Learned estimates of DFT results

We ran ML-DFT (r2SCAN) on CsBiVO5 in Pnma and found that its average electron effective mass is 3 m0.